Estimated by a model fitted to DFT

According to surrogate r2SCAN+rVV10, Fm-3m CdF2(111) on P63mc ZnS(0001)B has a work of separation of 1.08 J/m².
According to surrogate r2SCAN+rVV10, the cubic Cs(100)/cubic InP(110) interface (remark: this method failed a lab check: work of separation) has a work of separation of 0.86 J/m².
At the surrogate r2SCAN+rVV10 level, Im-3m Cr(111) on P6/mmm VB2(10-11) shows a work of separation of 3.94 J/m².
According to surrogate r2SCAN+rVV10, the trigonal Sc2C(0001)/tetragonal Sn(110) interface has a work of separation of 2.49 J/m².